Machine-learning estimates, not calculations

estimated r²SCAN+rVV10 run on orthorhombic OsSb2 (010)/cubic C (111) finished: work per unit area to separate the interface into two free surfaces = 3.3 J/m²
estimated r²SCAN+rVV10 run on hexagonal Sr (0001)/monoclinic NdCuS2 (001) (remark: this method failed a lab check: work of separation) finished: work per unit area to separate the interface into two free surfaces = 1.34 J/m²
estimated r²SCAN+rVV10 run on tetragonal Ni2B (110)/tetragonal TiSb2 (112) finished: work per unit area to separate the interface into two free surfaces = 3.07 J/m²
estimated r²SCAN+rVV10 run on P-3m1 TiSe2(0001) on P63/mmc Dy(10-11) finished: work per unit area to separate the interface into two free surfaces = 2.53 J/m²
estimated r²SCAN+rVV10 run on cubic LiH (100)/cubic SnF3 (100) finished: work per unit area to separate the interface into two free surfaces = 0.49 J/m²
estimated r²SCAN+rVV10 run on hexagonal C (0001)/cubic Co (110) finished: work per unit area to separate the interface into two free surfaces = 0.72 J/m²
estimated r²SCAN+rVV10 run on cubic Fe (110)/trigonal BiPO4 (0001) (remark: this method failed a lab check: work of separation) finished: work per unit area to separate the interface into two free surfaces = 1.27 J/m²
estimated r²SCAN+rVV10 run on Pm-3m NdCd(110) on Pbcn CaNb2O6(010) (remark: this method failed a lab check: work of separation) finished: work per unit area to separate the interface into two free surfaces = 1.56 J/m²
estimated r²SCAN+rVV10 run on Si2N2O (010) covered by Pt (001) (remark: this method failed its lab check) finished: reversible work per unit area to separate the interface into two free surfaces = 2.32 J/m²
estimated r²SCAN+rVV10 run on hexagonal Hf5Si3 (10-10)/tetragonal TiAl3 (001) finished: work per unit area to separate the interface into two free surfaces = 3.86 J/m²
estimated r²SCAN+rVV10 run on R32 Ni3Se2(10-11) on P-3m1 Ac2O3(0001) (remark: this method failed a lab check: work of separation) finished: work per unit area to separate the interface into two free surfaces = 1.03 J/m²
estimated r²SCAN+rVV10 run on cubic TiTc (100)/hexagonal LiO (10-12) (remark: this method failed a lab check: work of separation) finished: work per unit area to separate the interface into two free surfaces = 7.97 J/m²
estimated r²SCAN+rVV10 run on Fm-3m ZrC(100) on Cmcm Gd3NbO7(010) (remark: this method failed a lab check: work of separation) finished: work per unit area to separate the interface into two free surfaces = 0.99 J/m²
estimated r²SCAN+rVV10 run on P63mc GaN(10-10) on F-43m CdSe(110) finished: work per unit area to separate the interface into two free surfaces = 0.72 J/m²
estimated r²SCAN+rVV10 run on cubic Pt (100)/cubic AlAs (110) (remark: this method failed a lab check: work of separation) finished: work per unit area to separate the interface into two free surfaces = 3.44 J/m²
estimated r²SCAN+rVV10 run on tetragonal FePd (001)/hexagonal Pt2Si3 (10-10) finished: work per unit area to separate the interface into two free surfaces = 3.53 J/m²